Estimates for ideal, clean interfaces

Compound & Functional & Remark & Result \\
\hline
Pd (111)/Mg$_{2}$Sn (110) junction & ML-predicted r2SCAN+rVV10 & this method failed a lab check: work of separation & separation work 2.96 J m-2 \\
NaBiO$_{3}$ (0001)/ScPO$_{4}$ (110) junction & ML-predicted r2SCAN+rVV10 & - & separation work 0.52 J m-2 \\
Pd (111) deposited on Mo$_{2}$B (101) & ML-predicted r2SCAN+rVV10 & this method has passed no lab check, and failed one on pairs that react & ideal work of separation (W$_{sep}$) 4.53 J m-2 \\
Pm-3m ThRh3(100) on P4mm BaTiO3(100) & ML-predicted r2SCAN+rVV10 & this method failed a lab check: work of separation & separation work 2.93 J m-2 \\
Ca$_{4}$As$_{2}$O (101)/TiO$_{2}$ (101) (P4$_{2}$/mnm) junction & ML-predicted r2SCAN+rVV10 & - & separation work 1.54 J m-2 \\
P63/mmc Ti2GaN(0001) on P63/mmc Sm(0001) & ML-predicted r2SCAN+rVV10 & - & separation work 3.11 J m-2 \\
TiSi$_{2}$ (111) (Fddd)/CuSbS$_{2}$ (001) junction & ML-predicted r2SCAN+rVV10 & this method failed a lab check: work of separation & separation work 0.94 J m-2 \\
V$_{3}$Sb (100)/Hf (10$\bar{1}$0) junction & ML-predicted r2SCAN+rVV10 & - & separation work 4.22 J m-2 \\
P-1 Ca2V2O7(101) on R-3c AlF3(01-12) & ML-predicted r2SCAN+rVV10 & - & separation work 0.94 J m-2 \\
Fm-3m ScSb(100) on Fd-3m C(100) & ML-predicted r2SCAN+rVV10 & this method failed a lab check: work of separation & separation work 2.85 J m-2 \\
Pbcn Rh2O3(001) on Fd-3m Ca2Nb2O7(110) & ML-predicted r2SCAN+rVV10 & - & separation work 1.03 J m-2 \\
SiO$_{2}$ (101) (I$\bar{4}$2d)/MgAl$_{2}$Se$_{4}$ (0001) junction & ML-predicted r2SCAN+rVV10 & - & separation work 0.89 J m-2 \\